amorphous B67Si33 oxynitride with 47% N by ML-r2SCAN+rVV10 (remark: a learned potential made the glass) => density 2.17 g/cm³
arsenic-selenium-sulfur glass (31 at.% As, 56 at.% Se and 13 at.% S) by ML-r2SCAN+rVV10 (remark: a learned potential made the glass) => density 4.12 g/cm³
Si-Hf-Al-O glass (cation ratio Si:Hf:Al = 59:28:13) by ML-r2SCAN+rVV10 (remark: a learned potential made the glass) => density 4.13 g/cm³
Te-B-Y-O glass (cation ratio Te:B:Y = 72:20:8) by ML-r2SCAN+rVV10 (remark: a learned potential made the glass) => density 5.12 g/cm³
germanium-arsenic-tellurium-selenium glass (26 at.% Ge, 17 at.% As, 23 at.% Te and 34 at.% Se) by ML-r2SCAN+rVV10 (remark: a learned potential made the glass) => density 4.75 g/cm³
La33.2Sr14.9O25.9N25.9 glass by ML-r2SCAN+rVV10 (remark: a learned potential made the glass) => density 5.46 g/cm³
amorphous Si63Y23Al14 oxide by ML-r2SCAN+rVV10 (remark: a learned potential made the glass) => density 3.10 g/cm³
amorphous Te75K25 oxide by ML-r2SCAN+rVV10 (remark: a learned potential made the glass) => density 4.99 g/cm³
HZO glass (Hf:Zr = 91:9) by ML-r2SCAN+rVV10 (remark: a learned potential made the glass) => density 9.17 g/cm³
Si39.1Ca2.1O15.9N42.9 glass by ML-r2SCAN+rVV10 (remark: a learned potential made the glass) => density 2.90 g/cm³
aluminum-antimony-tellurium-selenium glass (46 at.% Al, 12 at.% Sb, 6 at.% Te and 36 at.% Se) by ML-r2SCAN+rVV10 (remark: a learned potential made the glass) => density 4.18 g/cm³
La-Si-B-Al-O glass (cation ratio La:Si:B:Al = 35:35:20:10) by ML-r2SCAN+rVV10 (remark: a learned potential made the glass) => density 4.09 g/cm³
Si21.3Al10.7Y9O32.4N26.5 glass by ML-r2SCAN+rVV10 (remark: a learned potential made the glass) => density 3.52 g/cm³
amorphous Al22S52Te26 by ML-r2SCAN+rVV10 (remark: a learned potential made the glass) => density 3.57 g/cm³
Si-Li-B-Al-O glass (cation ratio Si:Li:B:Al = 58:24:14:4) by ML-r2SCAN+rVV10 (remark: a learned potential made the glass) => density 2.25 g/cm³
In25.5La9.3Si5.7O51.8N7.7 glass by ML-r2SCAN+rVV10 (remark: a learned potential made the glass) => density 6.22 g/cm³
nickel-tantalum-yttrium glass (55 at.% Ni, 26 at.% Ta and 19 at.% Y) by ML-r²SCAN (remark: a learned potential made the glass) => density 9.98 g/cm³
amorphous S75B16Ge9 oxide by ML-r2SCAN+rVV10 (remark: a learned potential made the glass) => density 2.88 g/cm³
Si20.3La13.4Zr6.9O29.1N30.3 glass by ML-r2SCAN+rVV10 (remark: a learned potential made the glass) => density 4.76 g/cm³
gallium-arsenic-selenium glass (9 at.% Ga, 26 at.% As and 65 at.% Se) by ML-r2SCAN+rVV10 (remark: a learned potential made the glass) => density 4.46 g/cm³
amorphous Zr80Mg13Sr7 oxynitride with 17% N by ML-r2SCAN+rVV10 (remark: a learned potential made the glass) => density 5.19 g/cm³
amorphous Hf62Sr38 oxide by ML-r2SCAN+rVV10 (remark: a learned potential made the glass) => density 7.38 g/cm³
amorphous Al84B16 oxide by ML-r2SCAN+rVV10 (remark: a learned potential made the glass) => density 3.01 g/cm³
amorphous Ge23Sb9Si9Te59 by ML-r2SCAN+rVV10 (remark: a learned potential made the glass) => density 5.24 g/cm³
Nb-Ta-La-O glass (cation ratio Nb:Ta:La = 65:29:6) by ML-r2SCAN+rVV10 (remark: a learned potential made the glass) => density 5.24 g/cm³
Al-B-Si-Ge-O glass (cation ratio Al:B:Si:Ge = 48:29:17:6) by ML-r2SCAN+rVV10 (remark: a learned potential made the glass) => density 2.68 g/cm³
Ti-Nb-Zr-O glass (cation ratio Ti:Nb:Zr = 38:37:25) by ML-r2SCAN+rVV10 (remark: a learned potential made the glass) => density 4.59 g/cm³
Si-Zn-B-O glass (cation ratio Si:Zn:B = 50:43:7) by ML-r2SCAN+rVV10 (remark: a learned potential made the glass) => density 3.35 g/cm³
amorphous Zn62W38 oxynitride with 66% N by ML-r2SCAN+rVV10 (remark: a learned potential made the glass) => density 6.93 g/cm³
Pb-Zr-Al-W-O glass (cation ratio Pb:Zr:Al:W = 34:26:24:16) by ML-r2SCAN+rVV10 (remark: a learned potential made the glass) => density 6.27 g/cm³
Al-W-Hf-Zr-O glass (cation ratio Al:W:Hf:Zr = 39:32:16:13) by ML-r2SCAN+rVV10 (remark: a learned potential made the glass) => density 5.61 g/cm³
tin-germanium-tellurium-selenium glass (31 at.% Sn, 25 at.% Ge, 14 at.% Te and 30 at.% Se) by ML-r2SCAN+rVV10 (remark: a learned potential made the glass) => density 5.48 g/cm³